{"compound": "C24H22N8O8Zn", "space_group": "P-1", "method": "ML-HSE06", "predicted energy band gap [eV]": 3.6}
{"compound": "orthorhombic RaTiO3", "space_group": "C222", "system": "(011) slab", "method": "ML-r2SCAN", "ionization potential (IP) [eV]": 5.2}
{"compound": "cubic Cs2KAmH6", "space_group": "Fm-3m", "method": "ML-r2SCAN+rVV10", "electron effective mass [m0]": 2.0}
{"compound": "Ti4RhGe3", "space_group": "P-31m", "method": "ML-r2SCAN", "B0 [GPa]": 149}